Estimates, from a fitted model

Table. ML-estimated band gap [electron volts].
Ga0.11Fe2.78SO3 = 1.19
NaCaN (Pnma) = 1.88
Zn0.9Ag0.1O = 2.74
Sn0.78Al0.22S = 1.56
Mn0.01Cr2Hg0.99Se4 = 0.70
BiSbIr2O6 = 1.28
SrCuS2 = 1.39
Sr2PCl = 2.16